# Predictions of a model fitted to DFT

* Pd3PtBi4 (Cm): ML-r²SCAN colour CIELAB (L*) 83.8